| compound | space group | theory | result |
|---|---|---|---|
| Ag2Co2IrPt | Pmc2_1, #26 | ML-DFT-r2SCAN | plasma frequency 4.22 eV |
| AgCa4Ga2Pd11Te | Cmm2, #35 | ML-DFT-r2SCAN | plasma frequency 3.04 eV |
| Ag4As4Ba3 | Immm, #71 | ML-r2SCAN+rVV10 | plasma frequency 1.62 eV |
| AgAu4GaY4Zn3 | R-3m, #166 | ML-DFT-r2SCAN | plasma frequency 3.89 eV |
| AsLa8Pt3Te4 | R-3m, #166 | ML-r2SCAN+rVV10 | plasma frequency 2.06 eV |
| DyIrMg | P-62m, #189 | ML-DFT-r2SCAN | plasma frequency 3.20 eV |
| CrPtRuW | Pmmm, #47 | ML-DFT-r2SCAN | plasma frequency 5.31 eV |
| NiSc2Zn | P4/mmm, #123 | ML-DFT-r2SCAN | plasma frequency 5.06 eV |
| Fe5Mn4 | P2_1/m, #11 | ML-DFT-r2SCAN | plasma frequency 2.89 eV |
| N2Pd3Rh | Pmm2, #25 | ML-DFT-r2SCAN | plasma frequency 4.08 eV |
| Ti4MnGa2Ni | C2/m | ML-DFT-r2SCAN | plasma frequency 2.38 eV |
| IrLi2Y | Pmmn, #59 | ML-DFT-r2SCAN | plasma frequency 3.38 eV |
| BBeMgN | P-3m1, #164 | ML-DFT-r2SCAN | plasma frequency 2.41 eV |
| CN2Ti3 | C2/c, #15 | ML-r2SCAN, from the Fermi surface | mean plasma frequency 5.89 eV |
| Mg5Sc2Zr | I4/mmm, #139 | ML-DFT-r2SCAN | plasma frequency 3.06 eV |
| NiRh5Zn6 | Immm | ML-DFT-r2SCAN | plasma frequency 5.58 eV |
| AgAl3Au2InZn2 | Amm2, #38 | ML-DFT-r2SCAN | plasma frequency 5.96 eV |
| OsSiV6 | Amm2, #38 | ML-DFT-r2SCAN | plasma frequency 3.47 eV |
| Ba5Sr5In2 | C2/m | ML-DFT-r2SCAN | plasma frequency 1.33 eV |
| YW2Co10 | Fmmm | ML-DFT-r2SCAN | plasma frequency 2.71 eV |
| FeNi2S3 | Imm2, #44 | ML-DFT-r2SCAN | plasma frequency 2.23 eV |
| Ca2As3Ge | Cm | ML-DFT-r2SCAN | plasma frequency 3.10 eV |
| HfIn3 | P63/mmc | ML-DFT-r2SCAN | plasma frequency 4.72 eV |
| RhSr2 | Pnma, #62 | ML-DFT-r2SCAN | plasma frequency 2.38 eV |
| Sr3In3B2 | Cmcm | ML-DFT-r2SCAN | plasma frequency 2.69 eV |
| BiCoLa3NiZn3 | P-62m, #189 | ML-DFT-r2SCAN | plasma frequency 2.42 eV |
| Y2ZnIn | Fm-3m | ML-DFT-r2SCAN | plasma frequency 3.25 eV |
| TaIrBi2 | P4/nmm | ML-r2SCAN+rVV10 | plasma frequency 3.93 eV |
| B2C2Y | Pbam, #55 | ML-DFT-r2SCAN | plasma frequency 4.80 eV |
| Ag5CoNi5PtSc12 | I4mm, #107 | ML-DFT-r2SCAN | plasma frequency 4.04 eV |
| Ag6CuZn5 | P6_3/mmc, #194 | ML-DFT-r2SCAN | plasma frequency 8.00 eV |
| Ti2Sc | Cmcm | ML-DFT-r2SCAN | plasma frequency 2.49 eV |